- Cs3Zn2SbO6 (C2/m, monoclinic): ML-r²SCAN total (electronic + ionic) dielectric constant 12.8